Estimates for ideal, clean interfaces

Cu$_{2}$CdSnS$_{4}$(001) (I$\bar{4}$2m) with an AgI(100) (F$\bar{4}$3m) overlayer
functional: ML-predicted r2SCAN+rVV10
work of separation (WoS): 0.4 J/m^2

Al$_{6}$Ge$_{5}$(11$\bar{2}$0) (R$\bar{3}$c) with an Os(0001) (P6$_{3}$/mmc) overlayer
functional: ML-predicted r2SCAN+rVV10
remark: this method failed a lab check: work of separation
work of separation (WoS): 3.85 J/m^2

NiF$_{2}$(100) (P4$_{2}$/mnm) with a W$_{2}$C(101) (Pbcn) overlayer
functional: ML-predicted r2SCAN+rVV10
remark: this method failed a lab check: work of separation
work of separation (WoS): 1.3 J/m^2

Mg$_{2}$PN$_{3}$(100) (Cmc2$_{1}$) with a NbIr$_{3}$(111) (Pm$\bar{3}$m) overlayer
functional: ML-predicted r2SCAN+rVV10
remark: this method failed a lab check: work of separation
work of separation (WoS): 1.83 J/m^2

P-3m1 Ti2O(0001) on Pm-3m RuAl(110)
functional: ML-predicted r2SCAN+rVV10
work of separation (WoS): 5.2 J/m^2

CuZn(110) deposited on CaTiO$_{3}$(100) (orthorhombic perovskite structure)
functional: ML-predicted r2SCAN+rVV10
remark: this method failed a lab check: a work of adhesion's change between two substrates
interfacial cleavage energy: 0.91 J/m^2

AlGaAs$_{2}$(100) (P$\bar{4}$m2) [zincblende (110)] with a Mo$_{3}$Si(110) (Pm$\bar{3}$n) overlayer
functional: ML-predicted r2SCAN+rVV10
remark: this method failed a lab check: work of separation
work of separation (WoS): 2.98 J/m^2

SnSe$_{2}$(0001) (P$\bar{3}$m1) with a Pt$_{2}$B(0001) (P6$_{3}$/mmc) overlayer
functional: ML-predicted r2SCAN+rVV10
remark: this method failed a lab check: work of separation
work of separation (WoS): 1.26 J/m^2

Sr(001) on WB(110) (α-MoB structure)
functional: ML-predicted r2SCAN+rVV10
remark: this method has passed no lab check, and failed one on pairs that react
interfacial cleavage energy: 1.94 J/m^2

P-3m1 Ge2Sb2Te5(0001) on R-3m KNdS2(0001)
functional: ML-predicted r2SCAN+rVV10
work of separation (WoS): 0.27 J/m^2

Cd(0001) deposited on WB(112) (α-MoB structure)
functional: ML-predicted r2SCAN+rVV10
remark: this method has passed no lab check, and failed one on pairs that react
interfacial cleavage energy: 1.74 J/m^2

BaGeO$_{3}$(001) (P2$_{1}$2$_{1}$2$_{1}$) with a CuI(100) (F$\bar{4}$3m) overlayer
functional: ML-predicted r2SCAN+rVV10
work of separation (WoS): 0.53 J/m^2